Estimated by a model fitted to DFT

compound & functional & interface separation energy [J m⁻²] \\
\hline
Im-3m K(100)/P-42$_{1}$c Pd$_{4}$S(001) stack & ML-estimated r2SCAN+rVV10 & 1.67 \\